Estimates, from a fitted model

Columns: ML-estimated Debye temperature θ_D [kelvin]; ML-estimated Young modulus [gigapascals]; ML-estimated total thermal conductivity [W/(m K)]; ML-estimated compression modulus [GPa]
Ce-In compound CeIn2 | 207 80 6.7 60
K2SnS2 | 204 26 1.13 19.3
Mn0.03La0.97Cu0.4Te2 (manganese lanthanum copper telluride) (#57) | 205 65 0.96 55
Nb0.64Mo0.36B2 (niobium molybdenum boride) | 817 520 67 285
BaAg2SnMn2S2 | 198 59 1.87 51
EuCoSb2 (europium cobalt antimonide) | 231 90 8.7 58
Sr3P6Au20 | 153 68 17.9 94
Lu-W-Sn compound LuW6Sn6 (#191) | 325 220 9.4 155
SiMo5C2 | 503 340 17.8 285
ZnSc6Se2 (zinc scandium selenide) | 348 110 3.20 75
BaMnCd3FeAs4 | 212 70 1.28 48.8
Ti-Re compound Ti0.62Re0.38 | 370 210 28.2 195
Hf0.9Zr0.1N0.97O0.01 (Fm-3m) | 441 410 48.1 263
Co-Rh compound Co0.95Rh0.05 | 440 210 105 191
Cs2Mg0.75H4Pd0.25 | 181 21 1.23 13.1
Tm-Dy-Al compound Tm0.78Dy0.22Al2 | 386 140 17.5 86
RbCuGaTe3 (rubidium copper gallium telluride) | 163 31 1.11 23.4
Cd0.86Mn1.29Ir5B2 | 293 250 16.3 254
TiSP | 527 190 4.48 116
CuIr2Te3.87S0.13 | 159 65 3.27 82
Ba-Bi compound BaBi2 | 142 45 6.3 36.5
La-Dy compound La13Dy (#226) | 146 38 8.5 28.7
BPd3Pb | 207 100 17.9 136
Fe0.74SiIr0.26 | 495 250 4.63 208
Ba2Ge0.06Sb0.94 | 156 37 0.64 27.3
CuCrSO | 307 120 1.34 107
LaSb2Pd | 232 90 9.2 77
Nb0.18B2Mo0.82 | 765 480 47.8 280
LiSiS2 | 347 55 4.10 33.2
PrAlN4 (praseodymium aluminum nitride) (#55) | 526 210 5.9 130
MnTi2S4 (manganese titanium sulfide) | 388 100 2.69 72
Sr0.06Ca0.94Mn1.86As2 (strontium calcium manganese arsenide) | 296 90 4.91 49.9